Machine-learning estimates, not calculations

ML-predicted r²SCAN+rVV10 run on Pa (110) [I4/mmm] on a Ta5B6 (010) [Cmmm] substrate finished: work of separation (WoS) = 4.7 J/m^2
ML-predicted r²SCAN+rVV10 run on P4/mmm TiAl(001) on Pm-3m YPt3(100) finished: work of separation (WoS) = 6.7 J/m^2
ML-predicted r²SCAN+rVV10 run on MgI2 (0001) [P-3m1] on a Sr4As2O (101) [I4/mmm] substrate finished: work of separation (WoS) = 0.3 J/m^2
ML-predicted r²SCAN+rVV10 run on P4/mmm FeNi(101) on P-4m2 CdZnTe2(100) [zincblende (110)] (remark: this method failed a lab check: work of separation) finished: work of separation (WoS) = 1.5 J/m^2
ML-predicted r²SCAN+rVV10 run on ZrTe2 (0001) [P-3m1] on an Er (10-10) [P63/mmc] substrate finished: work of separation (WoS) = 1.9 J/m^2
ML-predicted r²SCAN+rVV10 run on ThGe (100) [Fm-3m] on a Ru (0001) [P63/mmc] substrate finished: work of separation (WoS) = 3.4 J/m^2
ML-predicted r²SCAN+rVV10 run on P4/mbm Mo3B2(201) on Fm-3m PbSe(110) (remark: this method failed a lab check: work of separation) finished: work of separation (WoS) = 2.2 J/m^2
ML-predicted r²SCAN+rVV10 run on YH2 (111) [Fm-3m] on a GeO2 (110) [P42/mnm] substrate (remark: this method failed a lab check: work of separation) finished: work of separation (WoS) = 2.2 J/m^2
ML-predicted r²SCAN+rVV10 run on Fm-3m SrO(100) on Fm-3m LiH(100) finished: work of separation (WoS) = 0.5 J/m^2
ML-predicted r²SCAN+rVV10 run on P-6m2 WC(10-11) on Fm-3m NaCl(110) (remark: this method failed a lab check: work of separation) finished: work of separation (WoS) = 0.7 J/m^2
ML-predicted r²SCAN+rVV10 run on P63/mmc Co(10-11) on I4/mmm Sr4As2O(001) (remark: this method failed a lab check: work of separation) finished: work of separation (WoS) = 1.3 J/m^2
ML-predicted r²SCAN+rVV10 run on Mo(110) on OsB2(110) (ruthenium diboride structure) (remark: this method has passed no lab check, and failed one on pairs that react) finished: interfacial cleavage energy = 5 J/m^2